Estimates for ideal, clean interfaces

Compound  Theory  Remark  Result
R3̄m B₆O(0001) on Fm3̄m Na₂S(111)  surrogate r2SCAN+rVV10  -  interface separation energy 0.42 J/m^2
Fm3̄m LaSe(100) on Fm3̄m LaMg₃(100)  surrogate r2SCAN+rVV10  -  interface separation energy 0.97 J/m^2
F4̄3m NiMnSb(110) on I4̄2d CuInSe₂(110)  surrogate r2SCAN+rVV10  this method failed a lab check: work of separation  interface separation energy 1.47 J/m^2
Pnma Ir₂Si(001) on P4/mmm CoPt(001)  surrogate r2SCAN+rVV10  -  interface separation energy 4.24 J/m^2
Im3̄m Ta(110) on Cmcm TiSi₂(021)  surrogate r2SCAN+rVV10  -  interface separation energy 4.04 J/m^2
R3̄m PdCoO₂(011̄5) on I4̄2d AgInSe₂(101)  surrogate r2SCAN+rVV10  this method failed a lab check: work of separation  interface separation energy 1.52 J/m^2
Be(0001) on top of SiO₂(101) (α-cristobalite structure)  surrogate r2SCAN+rVV10  this method failed a lab check: a work of adhesion's change between two substrates  work of interfacial separation per unit area 0.27 J/m^2
Cmcm CaSO4(100) on F-43m HfPdSn(110)  surrogate r2SCAN+rVV10  -  interface separation energy 1.2 J/m^2
P6₃/mmc Ti₂AlC(0001) on P2₁3 CoSi(111)  surrogate r2SCAN+rVV10  -  interface separation energy 5.01 J/m^2
Pnma Ir₂Si(010) on Fm3̄m Pt(111)  surrogate r2SCAN+rVV10  -  interface separation energy 4.13 J/m^2
Pm3̄m Ni₃Ge(111) on I4/mmm MoSi₂(110)  surrogate r2SCAN+rVV10  -  interface separation energy 4.18 J/m^2
Fm3̄m SrF₂(111) on P3̄m1 SrZn₂P₂(0001)  surrogate r2SCAN+rVV10  -  interface separation energy 0.91 J/m^2
R3̄m Bi₂Se₃(0001) on Pnma CuSbS₂(001)  surrogate r2SCAN+rVV10  -  interface separation energy 0.38 J/m^2
Cmcm ZrSi(001) on P3̄m1 ZrTe₂(0001)  surrogate r2SCAN+rVV10  -  interface separation energy 1.03 J/m^2
P-3m1 ZrS2(0001) on P63/mmc WSe2(0001)  surrogate r2SCAN+rVV10  -  interface separation energy 0.3 J/m^2
R3c BiAlO₃(112̄0) on I4̄2d AgInSe₂(101)  surrogate r2SCAN+rVV10  -  interface separation energy 0.86 J/m^2